Machine-learning estimates for real and hypothetical materials (not calculations):

When amorphous Al64Si16Sc15Sr5 oxide is calculated with ML-DFT-r2SCAN (remark: a learned potential made the glass), the energy of formation per atom is -3.20 eV atom⁻¹.

We ran ML-DFT-r2SCAN on silicon magnesium yttrium scandium oxide glass (Mg/(Si+Mg+Y+Sc) = 0.25, Y/(Si+Mg+Y+Sc) = 0.18, Sc/(Si+Mg+Y+Sc) = 0.15) (remark: a learned potential made the glass) and found that its energy of formation per atom is -3.22 eV atom⁻¹.

When Se-S-As-Ga glass (24 at.% S, 17 at.% As and 9 at.% Ga, balance Se) is calculated with ML-r2SCAN+D3 (remark: a learned potential made the glass), the energy of formation per atom is -0.11 eV atom⁻¹.

We ran ML-DFT-r2SCAN on silicon strontium yttrium oxide glass (Sr/(Si+Sr+Y) = 0.35, Y/(Si+Sr+Y) = 0.16) (remark: a learned potential made the glass) and found that its energy of formation per atom is -3.24 eV atom⁻¹.